# ML estimates for materials that may not exist (not calculations)

Within ML-r2SCAN shifted to the HSE06 gap, Ra(HF$_2$)$_2$ in Fddd is found to have a zero-frequency electronic birefringence Δn(0) of 0.038.
Rb$_2$BeCl$_4$ in P2$_1$/m was studied in ML-r2SCAN+rVV10 shifted to the HSE06 gap, where its zero-frequency electronic birefringence Δn(0) equals 0.0057.
Within ML-r2SCAN+U shifted to the HSE06 gap, MgMn3(CO3)4 in R32 is found to have a zero-frequency electronic birefringence Δn(0) of 0.208.
Cu$_3$TiO$_4$ in P$\bar{1}$ was studied in ML-r2SCAN+U shifted to the HSE06 gap, where its zero-frequency electronic birefringence Δn(0) equals 0.31.